A fitted model's guesses.

Compound, Space group, Case, Method, Result
Mg30Ni4AgClO38, R3, -, ML-r2SCAN+U, heat of formation -2.58 eV atom⁻¹
GeO2, Pnma, (101) surface, ML-r²SCAN, valence band maximum below the vacuum level 8.54 eV